Estimated by a model fitted to DFT

compound	system	method	complex binding energy for total charge -4 [eV]
baddeleyite-type HfO2	P_Hf substitution next to a V_O vacancy	estimated HSE06	1.53